Estimates, from a fitted model

Columns: ML-estimated lattice constant [nm]; ML-estimated thermal conductivity κ [W m⁻¹ K⁻¹]; ML-estimated atomic volume [Å^3]; ML-estimated bulk modulus [GPa]; ML-estimated energy of formation [eV per atom]
CsSi18C14O40 (P-6m2) 0.89, 6.8, 16.03, 28.8, -2.16
Sr5Er (P6/mmm) 0.79, 11.3, 50.7, 14.6, 0.02
Ni5Sn (P6/mmm) 0.465, 34.9, 12.24, 176, -0.15
BaGa4Ge12 (Im-3) 0.98, 8.0, 21.4, 62, -0.13
TeCl4O (R3m) 0.96, 1.19, 27.2, 9.9, -0.65
NdHgO (P4/nmm) 0.394, 12.6, 20.0, 76, -2.05
CsAl7 (R-3m) 0.609, 22.0, 22.9, 49.6, -0.06
SnTe3Sb (R-3) 0.596, 0.55, 32.6, 34.6, -0.19